| Compound | Space group | System | Functional | Result |
|---|---|---|---|---|
| B$_3$Mo$_3$Pt(130) surface | No. 63 | - | ML-DFT-r2SCAN | adsorption energy of N by r2SCAN -1.52 eV |
| CaGaRh$_2$Si(001) surface | No. 107 | - | an ML model of the study of adsorption in HSE06+D4 (starting from r2SCAN's structures) | adsorption energy of OH by HSE06+D4 -1.48 eV |
| BSe$_3$Ti$_4$(310) surface | No. 221 | - | ML-RPBE | adsorption energy of H by RPBE -0.40 eV |
| Ga$_2$HfNb$_2$(112) surface | No. 139 | - | ML-RPBE | adsorption energy of H by RPBE -0.94 eV |
| CrGe$_4$Hf$_3$(012) surface | No. 6 | - | ML-RPBE | adsorption energy of H by RPBE -0.29 eV |
| Hf$_2$Ta$_3$W$_6$Zr(0001) surface | No. 147 | - | ML-RPBE | adsorption energy of OOH by RPBE 1.98 eV |
| RbSb$_2$Te$_4$(010) surface | No. 1 | - | an ML model of the study of adsorption in HSE06 (starting from r2SCAN's structures) | adsorption energy of F by HSE06 0.28 eV |
| MgTi4B4 | P42/nmc | (001) surface | ML-RPBE | adsorption energy of C by RPBE 0.63 eV |
| SrIrIn | P-62m | (11-21) surface | ML-RPBE | adsorption energy of C by RPBE 2.37 eV |
| CNNbZr(101) surface | No. 129 | - | ML-DFT-r2SCAN | adsorption energy of O by r2SCAN -1.50 eV |
| C$_4$Hf$_2$RuTa(11$\bar{2}$3) surface | No. 166 | - | an ML model of the study of adsorption in HSE06+D4 (starting from r2SCAN's structures) | adsorption energy of H by HSE06+D4 -0.75 eV |
| Ni$_4$Pd$_5$Ru$_5$Si$_6$(111) surface | No. 51 | - | an ML model of the study of adsorption in HSE06 (starting from r2SCAN's structures) | adsorption energy of F by HSE06 -0.70 eV |
| Ni$_2$Ge (dinickel germanide) | No. 62 | (100) face | ML-RPBE | adsorption energy of CO by RPBE -1.42 eV |
| Pt2MnGe | Fm-3m | (211) surface | ML-RPBE | adsorption energy of C by RPBE 3.04 eV |
| PbBi4Si5O18 | Pm | (011) surface | an ML model of the study of adsorption in HSE06+D4 (starting from r2SCAN+rVV10's structures) | adsorption energy of H by HSE06+D4 -1.93 eV |
| Se$_2$SiZn(100) surface | No. 62 | - | an ML model of the study of adsorption in HSE06+D4 (starting from r2SCAN's structures) | adsorption energy of H2O by HSE06+D4 -0.67 eV |
| AlB$_4$Cr$_4$(111) surface | No. 59 | - | ML-RPBE | adsorption energy of H by RPBE -0.53 eV |
| Ru2RhSn | Fm-3m | (110) surface | ML-RPBE | adsorption energy of H by RPBE -0.51 eV |
| Mn4CoAs4 | I4/m | (301) surface | ML-RPBE | adsorption energy of S by RPBE -0.59 eV |
| Hg$_2$N$_2$Sc$_3$(01$\bar{1}$2) surface | No. 166 | - | an ML model of the study of adsorption in HSE06 (starting from r2SCAN's structures) | adsorption energy of H by HSE06 -0.70 eV |
| NTiZnZr(150) surface | No. 63 | - | ML-DFT-r2SCAN | adsorption energy of F by r2SCAN -2.46 eV |
| Co6ZnIn5 | Cmmm | (110) surface | ML-RPBE | adsorption energy of H by RPBE -0.42 eV |
| GaIr(110) surface | No. 62 | - | an ML model of the study of adsorption in HSE06+D4 (starting from r2SCAN's structures) | adsorption energy of H by HSE06+D4 -0.75 eV |
| N$_2$ScTi(10$\bar{1}$4) surface | No. 166 | - | ML-DFT-r2SCAN | adsorption energy of O by r2SCAN -0.14 eV |
| LaLi$_2$Si$_2$(103) surface | No. 139 | - | ML-RPBE | adsorption energy of N by RPBE -0.71 eV |
| trigonal dititanium carbide(0001) surface | No. 166 | - | an ML model of the study of adsorption in HSE06+D4 (starting from r2SCAN's structures) | adsorption energy of O by HSE06+D4 -3.59 eV |
| Ru$_2$Y$_3$(20$\bar{1}$) surface | No. 15 | - | ML-RPBE | adsorption energy of O by RPBE -2.24 eV |
| CaO$_5$Zr$_2$(001) surface | No. 5 | - | ML-RPBE | adsorption energy of H by RPBE 1.14 eV |
| Ir$_4$Rh$_4$TeZn$_6$(103) surface | No. 99 | - | ML-DFT-r2SCAN | adsorption energy of O by r2SCAN 0.14 eV |
| NiFe4 | Fmmm | (001) surface | ML-DFT-r2SCAN | adsorption energy of N by r2SCAN -1.33 eV |
| Fe$_2$NiTe$_4$(20$\bar{1}$) surface | No. 12 | - | ML-RPBE | adsorption energy of S by RPBE 0.61 eV |
| GaIn$_3$Pd$_2$(112) surface | No. 122 | - | ML-RPBE | adsorption energy of CH3 by RPBE 0.94 eV |